These calculated values have been blurred a little, so none is exact.

We report the approximate r²SCAN+rVV10 with HSE06 band edges valence-band edge of Mo₀.₂₅W₀.₇₅S₂ above that of WSSe for a bilayer with WSSe on top of Mo₀.₂₅W₀.₇₅S₂ (remark: this method failed a lab check: barrier for holes) as -0.5 eV.
When Be replacing Ga paired with P replacing N in wurtzite GaN (remark: Be_Ga–P_N can rearrange into a lower defect) is treated with approximate DFT-r2SCAN, the ΔE relative to the closest pair (lowest found, q = -1, d = 3.73 Å) is about 0.43 eV.
For reference, the approximate DFT-r2SCAN energy at the P site in the seventh atomic layer of In₀.₅Ga₀.₅P relative to the main interface site for Sb incorporated on the P sublattice at the In₀.₅Al₀.₅P-on-In₀.₅Ga₀.₅P(001) interface (1.55×10¹⁴ per cm²) is about -0.02 eV.
Applied to Si₃Ge(112) [diamond structure (110)] on a BiFeO₃(112̄0) substrate, approximate r²SCAN+rVV10 with HSE06 band edges gives the valence-band edge of Si₃Ge above that of BiFeO₃ as 2.6 eV.
What does approximate r²SCAN+rVV10 with HSE06 band edges give for the conduction-band edge of Ba₂OTe above that of GeSb₂Te₄ of Ba₂OTe(001) on a GeSb₂Te₄(0001) substrate? about 1.64 eV.
Evaluating the valence-band edge of GaN above that of ZnSnO₃ for cubic GaN(110) on a ZnSnO₃(112̄0) substrate with approximate r²SCAN+rVV10 with HSE06 band edges gives 1.0 eV.
For KCl(100) on a CaCd₂As₂(0001) substrate, approximate r²SCAN+rVV10 with HSE06 band edges gives the valence-band edge of KCl above that of CaCd₂As₂ as about -3.78 eV.
The approximate DFT-r2SCAN number for the interface segregation energy E_seg with respect to bulk Si of N incorporated on Ge or Si sites at the boundary between the Si₀.₅Ge₀.₅ layer and the underlying Si(001) (1.69×10¹⁴ per cm²) (remark: another sort of site lies lower; the alloy is an ordered stand-in) is -0.16 eV.
At the approximate DFT-HSE06 level, the barrier to long-range migration in three dimensions for interstitial Cl diffusion in rhombohedral TaLiO₃ (R3c, no. 161, +1 charge state) is about 0.5 eV.
In the case of sample 11 of the Si₀.₅Ge₀.₅/amorphous Ti₀.₅₀(Si,Ge)0.50 junction with Ga in place of Si at film site 1 (neighboring atoms: 2 Ge and 2 Si), the E_seg relative to the bulk from approximate r²SCAN (Ansatz, on VASP's structure) is about -0.6 eV.
For reference, the approximate DFT-r2SCAN interfacial segregation energy relative to bulk Al₀.₂₅Ga₀.₇₅As for germanium substituted for aluminum or gallium at the interface between Al₀.₂₅Ga₀.₇₅As and the GaAs(001) substrate (1.56×10¹⁴ per cm²) is -0.04 eV.
Question: For C_Ge or C_Si at the Ge/Si₀.₂₅Ge₀.₇₅(001) heterointerface (0.79×10¹⁴ per cm²) (remark: the alloy is an ordered stand-in), what is the change in the band offsets of Ge relative to Si₀.₂₅Ge₀.₇₅ in approximate DFT-r2SCAN? Answer: about -0.02 eV.
For diffusion of the Be_B-Va_B complex in zinc-blende BN (F4̄3m, no. 216, -4 charge state) (remark: The guest and the vacancy have formal charges of one sign, so they may repel, and be kept together only by the definition), we find the approximate DFT-r2SCAN highest transition-state energy among solute hops to be about 2.4 eV.
Method: approximate DFT-r2SCAN; property: migration barrier ΔE_m in all three dimensions (upper limit); structure: interstitial W diffusion in ordered crystalline ZnGaInO₄ (P2/m, no. 10, +6 charge state) (remark: In r2SCAN a form with the displaced host atom further from the guest, or the host further rearranged, lies up to 2.0 eV below the lowest compact form); value: about 3.25 eV.
Our approximate DFT-r2SCAN estimate of the ΔE_seg per defect for a Σ5(310) grain boundary in Mo with P in hole 1 is -2.4 eV.
With the approximate r²SCAN with HSE06 band edges functional, the E_F − E_v at the interface for a CoSi/Si(110) Schottky junction, with Ga segregation (remark: this method failed its lab check) works out to 0.5 eV.
Result for F on O's site next to Ga on Zr's site in monoclinic ZrO2 (P21/c), approximate DFT-HSE06 level, binding energy E_b (positive = bound) for neutral defects: 4.86 eV.
